# Neural-network predictions for materials that may not exist (not first-principles results)

ML-r²SCAN predicts that Y₇AlCl₁₂ (R3) (evaluated at temperature T = 300 K) has a median group velocity v_g of the heat carriers of 2.10 km/s.

ML-r2SCAN+rVV10 predicts that RbYZnTe₃ (Cmcm) (evaluated at temperature T = 300 K) has a median group velocity v_g of the heat carriers of 1.44 km/s.

ML-r²SCAN gives Ba₂HoSbO₆ (Fm3̄m) (evaluated at temperature T = 300 K) a median group velocity v_g of the heat carriers of 2.70 km/s.

ML-r2SCAN+rVV10 predicts that Zn₄CdOsSe₄S₃ (P1̄) (evaluated at temperature T = 300 K) has a median group velocity v_g of the heat carriers of 2.06 km/s.

ML-r²SCAN gives Sr₃As₄ (Fdd2) (evaluated at temperature T = 300 K) a median group velocity v_g of the heat carriers of 2.13 km/s.

ML-r²SCAN predicts that SrB5O7F3 (Cmc21) (at 300 K) has a median group velocity v_g of the heat carriers of 2.45 km/s.

ML-r²SCAN gives Ni₂MoO₄(SeO₃) (P2₁) (evaluated at temperature T = 300 K) a median group velocity v_g of the heat carriers of 2.64 km/s.

ML-r²SCAN gives Al₄Si₆CO₂₀ (P2₁/m) (evaluated at temperature T = 300 K) a median group velocity v_g of the heat carriers of 4.12 km/s.

ML-r2SCAN+rVV10 predicts that BaSn2Te3 (P21/m) (at 300 K) has a median group velocity v_g of the heat carriers of 1.32 km/s.

ML-r2SCAN+U gives ZnCr₂TiO₆ (R3) (evaluated at temperature T = 300 K) a median group velocity v_g of the heat carriers of 4.10 km/s.

ML-r²SCAN predicts that PbTi₃O₇ (R3̄) (evaluated at temperature T = 300 K) has a median group velocity v_g of the heat carriers of 2.67 km/s.

ML-r²SCAN gives C8H7NO4 (P21) (at 300 K) a median group velocity v_g of the heat carriers of 2.26 km/s.